# Approximate values from a learned model for possibly hypothetical materials (not calculations)

Compound; Theory; Unrelaxed work of separation [J/m²]
monolayer MoTe2 on RuAl(110); ML-r2SCAN+rVV10; 1.5
monolayer Bi2Te3 on TaS2; ML-r2SCAN+rVV10; 0.3
Ir(100)/single-layer HfSe2 junction; ML-r2SCAN+rVV10; 1.5
NiSi2(110)/single-layer PtSe2 junction; ML-r2SCAN+rVV10; 0.5
PdBi2/single-layer ZrSe2 junction; ML-r2SCAN+rVV10; 0.5
monolayer Bi2Te3 on Sb(01-12); ML-r2SCAN+rVV10; 0.3
Cu3Au(111)/single-layer SnSe2 junction; ML-r2SCAN+rVV10; 1.4
ZrSiS/single-layer SnSe junction; ML-r2SCAN+rVV10; 0.4
ZrSiTe/single-layer ZrSe2 junction; ML-r2SCAN+rVV10; 0.3
Ti2CCl2/single-layer SnS2 junction; ML-r2SCAN+rVV10; 0.2
Ru(11-20)/single-layer Bi2Se3 junction; ML-r2SCAN+rVV10; 5.0
Ag(111)/single-layer WSSe (Se side down) junction; ML-r2SCAN+rVV10; 0.6
Co(10-10)/single-layer PtTe2 junction; ML-r2SCAN+rVV10; 1.6
NiSi2(111)/single-layer arsenene junction; ML-r2SCAN+rVV10; 0.7
monolayer Sb2Te3 on Ag(100); ML-r2SCAN+rVV10; 0.9
VS2/single-layer SnS junction; ML-r2SCAN+rVV10; 0.4
Ru(10-11)/single-layer MoSi2N4 junction; ML-r2SCAN+rVV10; 0.6
Sn(100)/single-layer phosphorene junction; ML-r2SCAN+rVV10; 0.5
VTe2/single-layer MoSSe (Se side down) junction; ML-r2SCAN+rVV10; 0.3
Rh(111)/single-layer ZrNCl junction; ML-r2SCAN+rVV10; 0.5
graphite/single-layer SnSe2 junction; ML-r2SCAN+rVV10; 0.3
VTe2/single-layer MoSe2 junction; ML-r2SCAN+rVV10; 0.3
Ti2CCl2/single-layer GaTe junction; ML-r2SCAN+rVV10; 0.2
Ti(0001)/single-layer GaS junction; ML-r2SCAN+rVV10; 6.0
monolayer SnSe on Ni(100); ML-r2SCAN+rVV10; 2.9
monolayer WS2 on ZrSiSe; ML-r2SCAN+rVV10; 0.3
Pb(111)/single-layer GeS junction; ML-r2SCAN+rVV10; 0.5
VSe2/single-layer BiOBr junction; ML-r2SCAN+rVV10; 0.2
Sn(100)/single-layer h-BN junction; ML-r2SCAN+rVV10; 0.3
monolayer α-In2Se3 (octahedral In down) on VSe2; ML-r2SCAN+rVV10; 0.2
Al(110)/single-layer BiOBr junction; ML-r2SCAN+rVV10; 0.3
NbS2/single-layer GaTe junction; ML-r2SCAN+rVV10; 0.3